Surrogate-model predictions

monoclinic HfO2 [P21/c], complex of beryllium at a hafnium site and a missing oxygen atom
functional: ML-estimated HSE06
neutral binding energy: 7.14 eV

wurtzite GaN, interstitial Mn atom with the Mn_Ga substitutional defect as its nearest neighbour
functional: surrogate HSE06
association energy for Mn_Ga(-1) + Mn_i(0) → Mn_Ga–Mn_i(-1): 0.98 eV

silicon, Sn atom occupying a Si site beside Au in place of one Si atom
functional: ML-predicted HSE06
binding energy (positive if they attract) (between neutral defects): 0.22 eV

SnO2 [P42/mnm], Ti migration by the interstitial mechanism, rutile, charge +2
functional: ML-predicted r2SCAN
migration barrier: 0.67 eV

α-quartz GeO2, 1NN complex of the Ti_Ge substitutional defect with C at an interstitial site
functional: estimated HSE06
neutral-state association energy: 0.65 eV

bixbyite Y2O3, one Se atom in place of a host O atom and Hf occupying one Y site on neighbouring sites
functional: ML-estimated HSE06
binding energy of the +5 complex: -0.73 eV

HfSiO4 [I41/amd], nearest-neighbor pair of strontium replacing a silicon atom and carbon substituting for hafnium
functional: ML-predicted HSE06
binding energy in the neutral charge state: 2.73 eV

beta-Si3N4 [P63/m], Be interstitial immediately neighbouring the Be interstitial
functional: ML-predicted HSE06
remark: shallow levels aren't counted
ε(0/-2) referenced to the valence band edge: 5.15 eV

monoclinic ZrO2 [P21/c], Mn_Zr-Cu_i complex
functional: estimated HSE06
pair binding energy for a Fermi level at the conduction band's bottom: 0.28 eV

molybdenite (MoS2) [P63/mmc], F on the S sublattice adjacent to Si occupying one Mo site
functional: ML-HSE06
binding energy for E_F pinned at mid-gap: 1.41 eV

beta-Ga2O3 [C2/m], Sr at a site normally held by Ga and the Na_Ga substitutional defect on neighbouring sites
functional: ML-estimated HSE06
binding energy (positive if they attract) (Na_Ga(-2) + Sr_Ga(-1) → Na_Ga–Sr_Ga(-3)): -0.62 eV

4H-SiC, nearest-neighbor pair of a Li atom at an interstitial site and Au in place of one C atom
functional: ML-estimated HSE06
remark: shallow levels aren't counted
transition level above valence band (0/-1): 1.96 eV

GaSb [F-43m], +1 state of Re_Ga bound to a nearest-neighbour Ga vacancy, zinc-blende
functional: estimated r2SCAN
migration enthalpy: 1.9 eV

bixbyite Sc2O3, extra Mn atom between lattice sites immediately neighbouring Zr at a site normally held by Sc
functional: ML-HSE06
charge-conserving binding energy for Zr_Sc(+1) + Mn_i(+2) → Zr_Sc–Mn_i(+3): -0.47 eV

hexagonal La2O3 [P-3m1], complex of Mg in place of one La atom and a N_O substitution
functional: ML-HSE06
remark: shallow levels aren't counted
transition level for +4/+3 relative to the VBM: 1.51 eV

bulk 2H-WSe2, nearest-neighbor pair of F in place of one Se atom and B replacing a W atom
functional: ML-estimated HSE06
remark: shallow levels aren't counted
transition level above valence band (-1/-2): 0.81 eV

quartz (SiO2) [P3221], Al_Si-N_O pair
functional: estimated HSE06
binding energy for Al_Si(+1) + N_O(+1) → Al_Si–N_O(+2): 2.66 eV

wurtzite ZnO, Se on O's site next to Si on Zn's site
functional: ML-predicted HSE06
E_B (neutral): -0.31 eV

bixbyite In2O3 [Ia-3], Se occupying one O site as a nearest neighbour of the Nb-on-In substitution
functional: surrogate HSE06
pair binding energy (Nb_In(+2) + Se_O(+6) → Nb_In–Se_O(+8)): -2.66 eV

CdTe [F-43m], interstitial Br [+1], zinc-blende
functional: estimated r2SCAN
migration barrier: 0.62 eV

θ-Al2O3, complex of a single Zr atom replacing Al and Ga on the Al sublattice at nearest-neighbour separation
functional: ML-estimated HSE06
binding energy (positive if they attract) (between neutral defects): 0.06 eV

diamond, O substituting for C in the first coordination shell of the Ag_C substitutional defect
functional: surrogate HSE06
binding energy of the neutral pair: 5.78 eV

HfZrO4 [Pc], As on O's site next to Sc on Zr's site, an ordered alloy
functional: surrogate HSE06
binding energy (positive if they attract) (As_O(+1) + Sc_Zr(-1) → As_O–Sc_Zr(0)): 0.51 eV

bulk hexagonal BN, Ba_B-Se_N pair
functional: ML-estimated HSE06
remark: shallow levels aren't counted
E(0/-1) − E_VBM: 5.43 eV

wurtzite AlN, Fe substituting for Al with the H interstitial as its nearest neighbour
functional: estimated HSE06
binding energy for E_F pinned at the conduction band's bottom: -0.21 eV

diamond-cubic Ge [Fd-3m], N substituting for Ge paired with substitutional P on the Ge sublattice
functional: estimated HSE06
pair binding energy at total charge 0: 1.1 eV

Si2N2O [Cmc21], Al_Si-Ge_Si complex
functional: ML-HSE06
complex binding energy, Al_Si(-1) + Ge_Si(0) → Al_Si–Ge_Si(-1): 0.04 eV

zinc-blende GaAs [F-43m], one Si atom in place of a host Ga atom adjacent to Se substituting for As
functional: estimated HSE06
remark: shallow levels aren't counted
E_C − ε(+2/0): 0.24 eV

ZrSiO4 [I41/amd], Al_Si-Sn_Si complex
functional: ML-estimated HSE06
remark: shallow levels aren't counted
transition level above valence band (0/-1): 0.68 eV

WS2 [P63/mmc], vanadium migration by the interstitial mechanism, bulk 2H, charge +2
functional: surrogate r2SCAN
migration barrier: 1.33 eV